Surrogate-model predictions

When the OsAl2(001) (I4/mmm)/HfSiO4(110) (I4_1/amd) interface is calculated with estimated r2SCAN+rVV10, the work of separation per unit area is 1.31 J/m^2.
When Ta-terminated TaN(0001) (ε-TaN structure) covered by Cd(0001) is calculated with estimated r2SCAN+rVV10 (remark: this method has passed no lab check, and failed one on pairs that react), the interface separation energy is 3.39 J/m^2.